Surrogate-model predictions

Calculations on CrB (010) grown on ZnSb (010) with estimated r2SCAN+rVV10 (remark: this method failed a lab check: work of separation) yield a work of interfacial separation of 2.5 J m-2. With estimated r2SCAN+rVV10, we obtain for P63/mmc Ru(0001) on P3121 AlPO4(0001) (remark: this method failed a lab check: work of separation) a work of interfacial separation of 1.5 J m-2. Calculations on Zr5Si3 (0001) grown on ScGe (001) with estimated r2SCAN+rVV10 yield a work of interfacial separation of 2.4 J m-2. Calculations on cubic GeTe (110) grown on AgGaSe2 (101) with estimated r2SCAN+rVV10 yield a work of interfacial separation of 0.4 J m-2. With estimated r2SCAN+rVV10, we obtain for a Nb (110)/N-terminated TaN (0001) (tungsten carbide type) stack (remark: this method has passed no lab check, and failed one on pairs that react) a work of separation (WoS) of 6.2 J m-2. With estimated r2SCAN+rVV10, we obtain for WC (11-20) grown on Nb5Ge3 (110) a work of interfacial separation of 4.6 J m-2. With estimated r2SCAN+rVV10, we obtain for Fm-3m Ir(100) on I4/mcm Zr2Si(211) a work of interfacial separation of 5.9 J m-2. Calculations on TiH2 (112) grown on Pd2Ge (11-21) with estimated r2SCAN+rVV10 yield a work of interfacial separation of 2.3 J m-2.